{"formula": "BaPdF4 (112) surface", "sg": "I4/mcm", "case": "from the bulk band edges", "xc": "ML-DFT-HSE06", "ionisation energy [eV]": 7.3}
{"formula": "Ti4WGa3", "sg": "I4/mmm", "xc": "ML-DFT-r2SCAN", "predicted energy band gap [eV]": 0.0}
{"formula": "LaTb6Mg4Al5Cu4", "sg": "R-3m", "xc": "ML-DFT-r2SCAN", "ħω_p [eV]": 2.3}
{"formula": "Nb3SBr7", "sg": "P3m1", "case": "Se on Br's site", "xc": "ML-r2SCAN+rVV10 with HSE06 band edges", "remark": "further charges may be stable", "(1+/0) defect level above the top of the valence band [eV]": 0.1}
{"formula": "TiFeCoSi", "sg": "Fm-3m", "xc": "ML-DFT-r2SCAN", "ħω_p [eV]": 3.4}
{"formula": "a-Te-W-S (10 at.% W and 10 at.% S, balance Te)", "xc": "ML-r2SCAN+rVV10", "remark": "a learned potential made the glass", "energy of formation from the elements [eV per atom]": 0.0}
{"formula": "Sr3BiO (210) surface", "sg": "Pm-3m", "xc": "ML-r2SCAN+rVV10", "specific surface energy [J/m^2]": 0.5}
{"formula": "Mn2Sb2IrRuRh2 (015) surface", "sg": "Amm2", "xc": "ML-DFT-PBEsol", "electron work function [eV]": 4.5}
{"formula": "non-crystalline Si0.82Al0.09Ti0.05B0.04Ox", "xc": "ML-r2SCAN with HSE06's shift", "remark": "a learned potential made the glass; this method failed a lab check", "predicted optical band gap (Tauc) [eV]": 5.0}
{"formula": "Y2Zn4Ga3La", "sg": "P-4m2", "xc": "ML-DFT-r2SCAN", "predicted energy band gap [eV]": 0.0}
{"formula": "ZnBi2", "sg": "P43212", "case": "V_Zn migration, ion charge: 2, path: the easiest", "xc": "ML-HSE06 on a learned potential's paths", "migration energy [eV]": 0.9}
{"formula": "Co(0001) on top of Ta-ended Ta2N(10−11) (ε-Fe2N structure)", "xc": "ML-r2SCAN+rVV10", "remark": "this method failed a lab check", "separation work [J/m^2]": 4.7}
{"formula": "BaF2(111) deposited on TlBiTe2(0001)", "xc": "ML-r2SCAN+rVV10 with HSE06 band edges", "valence band offset (film relative to the substrate) [eV]": -5.0}
{"formula": "Cu2HfS3", "sg": "P21/m", "xc": "ML-r2SCAN+rVV10", "effective mass of a hole (m*_h) [m₀]": 1.0}
{"formula": "SrCaGd2Lu2O8", "sg": "R3", "xc": "ML-DFT-r2SCAN", "B_0 [GPa]": 129}
{"formula": "Cu2HgSiSe2S2", "sg": "C2", "case": "neutral S vacancy (V_S), μ_S at the S-rich limit", "xc": "ML-r2SCAN+rVV10", "defect formation energy [eV]": 2.0}